crystal  symmetry  case  functional  remark  result
Sr7Sb3C2  Cmmm  -  ML-r2SCAN  -  ΔE$_f$ -0.78 eV per atom
Y$_2$O$_2$(O$_2$)  C2/m  (001) face  ML-r2SCAN  -  specific surface energy 0.98 J/m2
CuNi$_4$IrRh$_6$  Cmmm  -  ML-r2SCAN  -  ΔE$_f$ 0.04 eV per atom
In$_{0.9375}$Ga$_{0.0625}$As$_{0.875}$Sb$_{0.125}$/In$_{0.625}$Al$_{0.375}$As interface, (001) orientation, at the in-plane lattice constant of GaSb  -  -  ML-HSE06 + SOC  this method failed a lab check  ΔE$_v$ (In$_{0.9375}$Ga$_{0.0625}$As$_{0.875}$Sb$_{0.125}$ relative to In$_{0.625}$Al$_{0.375}$As) 0.19 eV
CsAgYCl$_5$  C2/c  -  ML-r2SCAN+rVV10  -  average electron effective mass 0.81 m_0
fcc Ni  -  Sn in dilute solid solution  ML-r2SCAN  -  solution energy relative to the elemental solute 0.05 eV
Y$_4$Al$_3$  P6/mmm  -  ML-r2SCAN  -  electron-phonon resistivity at 300 K 47 uOhm cm
PAlS  Pnma  -  ML-HSE06  -  predicted energy gap 1.90 eV
amorphous Ta0.6Tb0.4O2.1 on 4H-SiC  -  -  ML-r2SCAN with hybrid band edges  a learned potential made the glass; this method failed a lab check; 4f levels left out  ΔE$_c$ (Ta$_{0.6}$Tb$_{0.4}$O$_{2.1}$ relative to 4H-SiC) 0.31 eV
Sr$_3$La$_4$Si$_{16}$N$_{28}$  P$\bar{4}$3m  (111) face  ML-r2SCAN  -  specific surface energy 1.81 J/m2
Fr2Te2S7  C2/c  (021) surface  ML-r2SCAN  -  ionization energy 4.85 eV
ZrTiN$_2$  P4/nmm  -  ML-r2SCAN  -  predicted energy gap 0.00 eV
PdSi contact on 6H-SiC(000$\bar{1}$)  -  -  ML-r2SCAN with HSE06 band edges  this method failed a lab check  barrier height Φ$_{Bn}$ 1.49 eV
HfCr$_5$P$_3$  P2$_1$/m  -  ML-HSE06  -  predicted energy gap 0.00 eV
NiAg$_3$As$_2$S$_5$  F$\bar{4}$3m  -  ML-r2SCAN  -  electron-phonon resistivity at 300 K 123 uOhm cm
Al(111)/BaSnO$_3$(110) junction  -  -  ML-r2SCAN+rVV10  this method failed a lab check  ideal work of separation (W$_{sep}$) 2.05 J/m2
CaHfO  F$\bar{4}$3m  (111) face  ML-PBEsol  -  vacuum work function 3.25 eV
film of Na$_2$Te(110) on BaSnO$_3$(100)  -  -  ML-r2SCAN+rVV10 with HSE06 band edges  -  ΔE$_v$ (Na$_2$Te relative to BaSnO$_3$) 2.09 eV
AlAu$_3$H  P4/mmm  -  ML-PBEsol  -  K$_0$ 146 GPa
Ba4TiV3Cu4Se12  Pc  interstitial Cu, in the growth that favours it most  ML-r2SCAN with HSE06 band edges  further charges may be stable  midgap formation energy 0.64 eV
CaCd$_2$As$_2$(10$\bar{1}$1)/MgO(100) junction  -  -  ML-r2SCAN+rVV10  this method failed a lab check  ideal work of separation (W$_{sep}$) 0.55 J/m2
Sc4AlSe6  Cmcm  -  ML-r2SCAN  -  K$_0$ 68 GPa
melt-quenched amorphous As$_{40}$S$_{19}$Sb$_{19}$Te$_{22}$  -  -  ML-r2SCAN+D3  a learned potential made the glass  E$_{form}$ 0.03 eV per atom
FeCoNi$_4$  P2$_1$/m  neutral missing Co atom (V$_\text{Co}$), at the Co-rich extreme  ML-r2SCAN  -  formation enthalpy 1.75 eV